Estimates for ideal, clean interfaces

Crystal & Functional & Remark & Result \\
\hline
film of V3Ge (100) on HgCdO2 (100) & ML-r2SCAN+rVV10 & this method failed a lab check: work of separation & separation work 3.94 J/m² \\
film of Co2MnSn (111) on Ag (100) & ML-r2SCAN+rVV10 & - & separation work 2.66 J/m² \\
film of HoRh (110) on hexagonal BN (0001) & ML-r2SCAN+rVV10 & this method failed a lab check: work of separation & separation work 0.53 J/m² \\
film of Sr (0001) on Sc2C (0001) & ML-r2SCAN+rVV10 & - & separation work 1.43 J/m² \\
P4/mmm NbRu(101) on P4/mmm FeNi(001) & ML-r2SCAN+rVV10 & - & separation work 5 J/m² \\
film of Ac (100) on YSF (10-10) & ML-r2SCAN+rVV10 & this method failed a lab check: work of separation & separation work 1.07 J/m² \\
ZrSiO4 (100)/AgMg (110) interface & ML-r2SCAN+rVV10 & this method failed a lab check: a work of adhesion's change between two substrates & ideal work of separation (W_sep) 0.86 J/m² \\
HfC (001)/RuAl (110) interface & ML-r2SCAN+rVV10 & this method has passed no lab check, and failed one on pairs that react & ideal work of separation (W_sep) 3.14 J/m² \\